# Learned estimates of DFT results for real and hypothetical materials

According to ML-r²SCAN, Ba3Ca8Ti2Pt2 in P4/mmm has an average sound velocity of 2.10 km s⁻¹.
At the ML-r²SCAN+U level, Fe2TiRu3(PO4)6 in #1 shows an average sound velocity of 4.09 km s⁻¹.
According to ML-r²SCAN, GaIr3Si2 in #191 has an average sound velocity of 3.25 km s⁻¹.
According to ML-r²SCAN, HfNbN2 in Pbcm has an average sound velocity of 4.41 km s⁻¹.